P-4m2 InGaP2(100) [zincblende (110)] on Pnnm InS(100) / ML-r2SCAN+rVV10 (remark: this method failed a lab check) / ideal work of separation 0.62 J/m²
hexagonal Sr(0001)/fluorite CaF<sub>2</sub>(111) / ML-r2SCAN+rVV10 (remark: this method failed a lab check) / ideal work of separation 0.38 J/m²
Fm-3m LiF(100) on C2/m Ga2O3(100) / ML-r2SCAN+rVV10 (remark: this method failed a lab check) / ideal work of separation 0.74 J/m²
TaN(10-10) (P-6m2)/B2 TiRe(110) / ML-r2SCAN+rVV10 (remark: this method failed a lab check) / ideal work of separation 4.17 J/m²
zinc-blende ZnTe(110)/monoclinic TaSb<sub>2</sub>(20-1) / ML-r2SCAN+rVV10 (remark: this method failed a lab check) / ideal work of separation 0.59 J/m²
cubic YB<sub>12</sub>(110)/hexagonal Zr(0001) / ML-r2SCAN+rVV10 (remark: this method failed a lab check) / ideal work of separation 5.19 J/m²
hcp Tl(0001)/orthorhombic SrNbO<sub>3</sub>(010) / ML-r2SCAN+rVV10 (remark: this method failed a lab check) / ideal work of separation 1.04 J/m²
I4/mmm CsAuCl3(100) on I-42d CuInSe2(101) / ML-r2SCAN+rVV10 (remark: this method failed a lab check) / ideal work of separation 0.43 J/m²
cubic ZnSe<sub>2</sub>(100)/hexagonal InN(10-10) / ML-r2SCAN+rVV10 (remark: this method failed a lab check) / ideal work of separation 1.26 J/m²
cubic VN(100)/orthorhombic CaZrO<sub>3</sub>(010) / ML-r2SCAN+rVV10 (remark: this method failed a lab check) / ideal work of separation 2.27 J/m²
F-43m CdS(110) on P63mc BeO(10-10) / ML-r2SCAN+rVV10 (remark: this method failed a lab check) / ideal work of separation 0.45 J/m²
cubic YB<sub>12</sub>(111)/hexagonal GdInO<sub>3</sub>(10-10) / ML-r2SCAN+rVV10 (remark: this method failed a lab check) / ideal work of separation 2.33 J/m²
rock-salt NiO(100)/orthorhombic BaZnOS(010) / ML-r2SCAN+rVV10 (remark: this method failed a lab check) / ideal work of separation 0.65 J/m²
tetragonal ThOTe(001)/monoclinic ZrO<sub>2</sub>(110), coincidence cell 2 / ML-r2SCAN+rVV10 (remark: this method failed a lab check) / ideal work of separation 0.42 J/m²
1T-PdTe<sub>2</sub>(0001)/hexagonal Mo<sub>2</sub>GaC(0001) / ML-r2SCAN+rVV10 (remark: this method failed a lab check) / ideal work of separation 2.76 J/m²
C2/m Pt3Si(110) on P63/mmc MoS2(0001) / ML-r2SCAN+rVV10 (remark: this method failed a lab check) / ideal work of separation 0.88 J/m²
cubic LaPb<sub>3</sub>(111)/cubic VH<sub>2</sub>(111) / ML-r2SCAN+rVV10 (remark: this method failed a lab check) / ideal work of separation 1.30 J/m²
P63/mmc V2AlC(0001) on P42/mnm MgSb2O6(101), fit 2 / ML-r2SCAN+rVV10 (remark: this method failed a lab check) / ideal work of separation 4.29 J/m²
P63/mmc C(0001) on F-43m GaAs(110) / ML-r2SCAN+rVV10 (remark: this method failed a lab check) / ideal work of separation 0.24 J/m²
Pm-3m HoHg(111) on R-3c NaNO3(10-14) / ML-r2SCAN+rVV10 (remark: this method failed a lab check) / ideal work of separation 3.89 J/m²
cubic InP(100)/cubic LaPb<sub>3</sub>(100) / ML-r2SCAN+rVV10 (remark: this method failed a lab check) / ideal work of separation 1.69 J/m²
monoclinic Te<sub>2</sub>O<sub>5</sub>(100)/orthorhombic CrB(010) / ML-r2SCAN+rVV10 (remark: this method failed a lab check) / ideal work of separation 3.31 J/m²
I4/mmm TiAl3(001) on F-43m BN(100) / ML-r2SCAN+rVV10 (remark: this method failed a lab check) / ideal work of separation 3.98 J/m²
cubic GeTe(100)/rhombohedral AgInO<sub>2</sub>(01-12) / ML-r2SCAN+rVV10 (remark: this method failed a lab check) / ideal work of separation 0.84 J/m²